Estimates for ideal, clean interfaces

1. bcc Li(110)/rhombohedral LaCuO2(11-20) interface: estimated r2SCAN+rVV10 (remark: this method failed a lab check: work of separation) interface separation energy 0.99 J/m²
2. P63/mmc PtSn(10-10) on I4/mmm Gd2BiO2(101): estimated r2SCAN+rVV10 interface separation energy 1.1 J/m²
3. tetragonal HfH2(112)/monoclinic Ni3Sn4(001) interface: estimated r2SCAN+rVV10 interface separation energy 2.1 J/m²
4. tetragonal MoO2(101)/tetragonal TiSb2(110) interface: estimated r2SCAN+rVV10 interface separation energy 2.12 J/m²
5. I4/mcm W5Si3(101) on Fm-3m LiI(110): estimated r2SCAN+rVV10 (remark: this method failed a lab check: work of separation) interface separation energy 0.7 J/m²
6. Sr(111) deposited on ReB2(10−10) (rhenium diboride type): estimated r2SCAN+rVV10 (remark: this method has passed no lab check, and failed one on pairs that react) work of interfacial separation per unit area 2.54 J/m²
7. tetragonal VNi3(101)/L21 Co2FeAl(111) interface: estimated r2SCAN+rVV10 interface separation energy 5.53 J/m²
8. aragonite-type NdBO3(101)/aragonite-type LaBO3(101) interface: estimated r2SCAN+rVV10 interface separation energy 1.73 J/m²
9. trigonal HfTe2(0001)/trigonal Ta2C(0001) interface: estimated r2SCAN+rVV10 interface separation energy 1.37 J/m²
10. cubic LuPd(100)/cubic HfC(100) interface: estimated r2SCAN+rVV10 interface separation energy 3.15 J/m²
11. rhombohedral AlF3(11-20)/tetragonal LaOBr(001) interface: estimated r2SCAN+rVV10 interface separation energy 0.48 J/m²
12. trigonal TiS2(0001)/rhombohedral CrGeTe3(0001) interface: estimated r2SCAN+rVV10 interface separation energy 0.31 J/m²
13. tetragonal Ti5Si4(101)/CsCl-type YbPd(110) interface: estimated r2SCAN+rVV10 interface separation energy 2.61 J/m²
14. hexagonal Pt2Si3(0001)/α-BaCu2S2(101) interface: estimated r2SCAN+rVV10 (remark: this method failed a lab check: work of separation) interface separation energy 1.45 J/m²
15. P42/mnm CrO2(110) on Pbcn FeAl3Si2(001): estimated r2SCAN+rVV10 interface separation energy 3.41 J/m²
16. Ni(111) deposited on V-terminated VB2(0001) (aluminium diboride type): estimated r2SCAN+rVV10 (remark: this method has passed no lab check, and failed one on pairs that react) work of interfacial separation per unit area 5.47 J/m²
17. antifluorite K2S(111)/α-Mg3Sb2(0001) interface: estimated r2SCAN+rVV10 interface separation energy 0.81 J/m²
18. trigonal Ta2C(0001)/kagome CoSn(20-21) interface: estimated r2SCAN+rVV10 interface separation energy 4.09 J/m²
19. SiO2(001) (I-42d)/α-ThSiO4(110) interface: estimated r2SCAN+rVV10 interface separation energy 2.35 J/m²
20. TaN(11-20) (P-6m2)/orthorhombic SrCO3(001) interface: estimated r2SCAN+rVV10 (remark: this method failed a lab check: work of separation) interface separation energy 1.73 J/m²
21. Cmcm CrB(010) on Pnma YCuS2(100): estimated r2SCAN+rVV10 (remark: this method failed a lab check: work of separation) interface separation energy 1.69 J/m²
22. Tl(0001) deposited on SiC(110) (zinc blende structure): estimated r2SCAN+rVV10 (remark: this method failed its lab check) work of interfacial separation per unit area 1.22 J/m²
23. Ir(001) deposited on W5Si3(101) (W5Si3 type): estimated r2SCAN+rVV10 (remark: this method has passed no lab check, and failed one on pairs that react) work of interfacial separation per unit area 5.61 J/m²
24. cubic YZn(110)/cubic FeCo(110) interface: estimated r2SCAN+rVV10 interface separation energy 3.51 J/m²